Estimates, from a fitted model

Columns: ML-estimated C12 [GPa]; ML-estimated atomic volume Ω [Å³]
Mo5Si2.25Ge0.75 | 170 14.4
mercury oxide Hg4O | 35 22
Al2H3Br9 | 5.1 29
cadmium silicide Cd2Si | 42 22
Al-Co-W-Mn compound Al0.8Co6.32W0.748Mn0.132 (No. 221) | 170 11.6
K3CaHg2F9 | 33 17.2
copper germanide Cu5Ge3 | 76 13.7
cesium potassium indium chloride Cs2KInCl6 | 11 32